Predictions of a model fitted to DFT for materials that may not exist.

With ML-r²SCAN, we obtain for CdZr on amorphous ZrO2 (remark: a learned potential made the glass; this method failed a lab check) an effective work function of 3.7 eV.
With ML-r²SCAN, we obtain for largely disordered CuHf deposited on a-Al2O3, with 2 interfacial O atoms per nm² (remark: a learned potential made the glass; this method failed a lab check) an effective work function of 3.7 eV.
Calculations on crystalline RuW deposited on a-HfO2 with ML-r²SCAN (remark: a learned potential made the glass; this method failed a lab check) yield an effective work function of 4.2 eV.
Calculations on crystalline Hf3YN4 deposited on a-HfO2, with 7 interfacial O atoms per nm² with ML-r²SCAN (remark: a learned potential made the glass; this method failed a lab check) yield an effective work function of 4.2 eV.